Properties predicted by machine learning for real and hypothetical materials

At the ML-r2SCAN with HSE06 band edges level, the O_{i} defect in Sr2O(CN2) (No. 166) (growth conditions giving the lowest defect formation energy) (remark: further charges may be stable) shows a defect formation energy with EF halfway between the VBM and CBM of 2.59 eV.

At the ML model of the study of a defect (r2SCAN, against HSE06's band edges) level, the Ba_{K} defect in KMnAs (No. 129) (remark: further charges may be stable) shows an energy of formation of the defect with the Fermi energy at the gap centre, in the growth limit that favours it of 0.40 eV.

At the ML-r2SCAN+rVV10 with HSE06 band edges level, Al vacancy in Al4CdB4Sb10 (P-1) (in the growth that favours it most) (remark: further charges may be stable) shows a defect formation energy with EF halfway between the VBM and CBM of 1.64 eV.

According to ML-r2SCAN with HSE06 band edges, As on Ge's site in Sr2GeO4 (Fddd) (in the growth that favours it most) (remark: further charges may be stable) has a defect formation energy with EF halfway between the VBM and CBM of -0.56 eV.

At the ML-r2SCAN with HSE06 band edges level, the Cl_{O} defect in KCd2GaO4 (No. 121) (growth conditions giving the lowest defect formation energy) (remark: further charges may be stable) shows a defect formation energy with EF halfway between the VBM and CBM of 0.12 eV.

At the ML-r2SCAN+rVV10 with HSE06 band edges level, the Mn_{Mg} defect in Mg2Al2Se5 (No. 164) (growth conditions giving the lowest defect formation energy) (remark: further charges may be stable) shows a defect formation energy with EF halfway between the VBM and CBM of -0.14 eV.

According to ML-r2SCAN with HSE06 band edges, Li on Zn's site in Zn2Si2AsP3 (C2) (in the growth that favours it most) (remark: further charges may be stable) has a defect formation energy with EF halfway between the VBM and CBM of 0.41 eV.

At the ML-r2SCAN with HSE06 band edges level, interstitial S in BaNpSbS6 (P-31c) (in the growth that favours it most) (remark: further charges may be stable) shows a defect formation energy with EF halfway between the VBM and CBM of 0.76 eV.

According to an ML model of the study of a defect (r2SCAN, against HSE06's band edges), Bi on Se's site in Na2PdRh2Se6 (C2/m) (remark: further charges may be stable) has an energy of formation of the defect with the Fermi energy at the gap centre, in the growth limit that favours it of 1.59 eV.

At the ML-r2SCAN+rVV10 with HSE06 band edges level, the F_{S} defect in KScBi2P2S8 (No. 14) (growth conditions giving the lowest defect formation energy) (remark: further charges may be stable) shows a defect formation energy with EF halfway between the VBM and CBM of 0.61 eV.

At the ML-r2SCAN with HSE06 band edges level, the Al_{Si} defect in Ag2SiS3 (No. 14) (growth conditions giving the lowest defect formation energy) (remark: further charges may be stable) shows a defect formation energy with EF halfway between the VBM and CBM of 0.02 eV.

At the ML-r2SCAN+rVV10 with HSE06 band edges level, the Ba_{S} defect in Zn3MnS4 (No. 31) (growth conditions giving the lowest defect formation energy) (remark: further charges may be stable) shows a defect formation energy with EF halfway between the VBM and CBM of 4.11 eV.